Machine-learning estimates, not calculations

Task: estimate the ML-HSE06 result for the Ga_Hf-S_O pair in hafnon, HfSiO4.
Answer: binding energy of the pair in charge state -1 1.12 eV

Task: estimate the surrogate HSE06 result for the Fe_Ti-Na_Sr complex in tetragonal SrTiO3 (remark: shallow levels aren't counted).
Answer: transition level above valence band (+1/0) 0.43 eV

Task: estimate the estimated HSE06 result for a Cr interstitial beside a C_Al substitution in zinc-blende AlAs (remark: shallow levels aren't counted).
Answer: ε(+2/+1) measured down from the conduction band edge 1.5 eV

Task: estimate the surrogate HSE06 result for Sn occupying one B site as a nearest neighbour of Ge occupying one B site in BN (F-43m).
Answer: binding energy (positive if they attract) (Fermi level at mid-gap) -1.17 eV

Q: What does ML-HSE06 give for diffusing N interstitials carrying total charge +5 in ZrO2 (P21/c) (monoclinic)?
A: The hopping barrier for long-range diffusion is 1.58 eV.

Q: What does surrogate HSE06 give for a single Be atom replacing Ti next to one Na atom in place of a host Ti atom in anatase TiO2 (remark: shallow levels aren't counted)?
A: The ε(0/-1) − E_V is 1.17 eV.

Q: What does estimated HSE06 give for the Ga_Al substitutional defect immediately neighbouring N occupying one O site in α-Al2O3 (remark: shallow levels aren't counted)?
A: The transition level above valence band (-1/-3) is 8.05 eV.

Q: What does ML-estimated HSE06 give for Ti_B–V_B pair with charge -4 in zinc-blende BAs?
A: The migration barrier is 3.81 eV.